Estimates, from a fitted model

Columns: ML-estimated effective mass of electrons [m0]; ML-estimated Debye temperature [K]; ML-estimated bandgap [eV]; ML-estimated temperature of fusion [kelvin]
Al5AgSe8: 0.261 249 2.81 1405
SrGeS2: 0.71 265 2.22 1224
LiSn2Br9: 0.57 127 2.85 440
RbBr0.98Cl0.02: 0.405 136 7.08 945
YZn2FeO5: 7.7 480 2.16 1733
CsSrLa5O9: 1.29 328 4.90 2145
P-1 K2TiAs4O13: 2.86 389 3.46 1133
Au0.15Cu0.15Ca0.14Te0.56: 0.342 164 0.34 1000
Cd1.1385Mn0.0115In1.7Sn0.15O4: 0.223 358 3.14 1785
Ga3Te2.5Se0.5: 0.216 189 1.54 1087
MgAs2: 0.283 267 1.58 1026
CsTaO3: 1.16 264 3.86 1673
Cmmm Mg4TiIrO8: 3.60 561 1.89 1897
Fd-3m Cd1.45Sn0.4275B1.1Pt0.0225O4: 0.403 396 3.19 1550
Ba2Sn2As2Se9: 0.51 174 1.59 979
Pb0.85Sn0.15S: 0.127 202 0.68 1131